Machine-learning estimates, not calculations

With ML-estimated r2SCAN+rVV10, we obtain for Ca₃Ti₂O₇(100) grown on Ba₂NF(101̄4) a work per unit area to separate the interface into two free surfaces of 1.4 J/m2.

With ML-estimated r2SCAN+rVV10, we obtain for tetragonal MoO₂(100) grown on MoN(112̄0) a work per unit area to separate the interface into two free surfaces of 2.6 J/m2.

With ML-estimated r2SCAN+rVV10, we obtain for Ti₅Te₄(110) grown on GdGaO₃(100) (remark: this method failed a lab check: work of separation) a work per unit area to separate the interface into two free surfaces of 0.7 J/m2.

With ML-estimated r2SCAN+rVV10, we obtain for Pm-3m RbAu(100) on P42/nmc ZrO2(001) a work per unit area to separate the interface into two free surfaces of 0.4 J/m2.

With ML-estimated r2SCAN+rVV10, we obtain for CoGa(110) grown on AuBr(001) (remark: this method failed a lab check: work of separation) a work per unit area to separate the interface into two free surfaces of 0.4 J/m2.

With ML-estimated r2SCAN+rVV10, we obtain for Ti₂AlC(0001) grown on YSb(100) a work per unit area to separate the interface into two free surfaces of 2.5 J/m2.

With ML-estimated r2SCAN+rVV10, we obtain for NiAl(110) grown on V₃Sb(100) a work per unit area to separate the interface into two free surfaces of 3.2 J/m2.

With ML-estimated r2SCAN+rVV10, we obtain for SiC(110) [F4̄3m] grown on TaRuSb(110) a work per unit area to separate the interface into two free surfaces of 3.3 J/m2.

Calculations on MgB₂(101̄0) grown on As₂Te₃(001) with ML-estimated r2SCAN+rVV10 (remark: this method failed a lab check: work of separation) yield a work per unit area to separate the interface into two free surfaces of 1.5 J/m2.

Calculations on I4/m Nb5Se4(100) on Fm-3m NdSb(100) with ML-estimated r2SCAN+rVV10 yield a work per unit area to separate the interface into two free surfaces of 0.5 J/m2.

Calculations on LaZn₅(101̄0) grown on V₂B₃(010) with ML-estimated r2SCAN+rVV10 yield a work per unit area to separate the interface into two free surfaces of 3.8 J/m2.

Calculations on YCu₅(101̄0) grown on NbPd₃(001) with ML-estimated r2SCAN+rVV10 yield a work per unit area to separate the interface into two free surfaces of 3.5 J/m2.

Calculations on ThP(100) grown on CsPbF₃(100) with ML-estimated r2SCAN+rVV10 (remark: this method failed a lab check: work of separation) yield a work per unit area to separate the interface into two free surfaces of 1 J/m2.

With ML-estimated r2SCAN+rVV10, we obtain for LaSn₃(110) grown on Cu(100) a work per unit area to separate the interface into two free surfaces of 2 J/m2.

Calculations on NiSb₂(010) grown on La₂BiO₂(101) with ML-estimated r2SCAN+rVV10 yield a work per unit area to separate the interface into two free surfaces of 1 J/m2.

Calculations on YCu₅(0001) grown on CaCO₃(0001) with ML-estimated r2SCAN+rVV10 (remark: this method failed a lab check: work of separation) yield a work per unit area to separate the interface into two free surfaces of 1 J/m2.

Calculations on FeNi(001) grown on La₄Ti₃O₁₂(101̄4) with ML-estimated r2SCAN+rVV10 (remark: this method failed a lab check: work of separation) yield a work per unit area to separate the interface into two free surfaces of 1.4 J/m2.

With ML-estimated r2SCAN+rVV10, we obtain for Hf₂Te(001) grown on Ag(100) a work per unit area to separate the interface into two free surfaces of 1.4 J/m2.

Calculations on Pt(100) grown on K₂SiF₆(111) with ML-estimated r2SCAN+rVV10 (remark: this method failed a lab check: work of separation) yield a work per unit area to separate the interface into two free surfaces of 0.3 J/m2.

Calculations on Au(001) bonded to zinc blende-type SiC(110) with ML-estimated r2SCAN+rVV10 (remark: this method failed its lab check) yield a reversible work per unit area to separate the interface into two free surfaces of 2.4 J/m2.

Calculations on AlN(101̄0) grown on NaHF₂(011̄2) with ML-estimated r2SCAN+rVV10 yield a work per unit area to separate the interface into two free surfaces of 1.6 J/m2.

Calculations on ZrIr₃(111) grown on Pd₂Si(0001) with ML-estimated r2SCAN+rVV10 yield a work per unit area to separate the interface into two free surfaces of 3.8 J/m2.

Calculations on Im-3m W(100) on I4/mmm PbF4(001) with ML-estimated r2SCAN+rVV10 (remark: this method failed a lab check: work of separation) yield a work per unit area to separate the interface into two free surfaces of 6.3 J/m2.

With ML-estimated r2SCAN+rVV10, we obtain for Ca(111) grown on ScVO₄(100) (remark: this method failed a lab check: work of separation) a work per unit area to separate the interface into two free surfaces of 2.1 J/m2.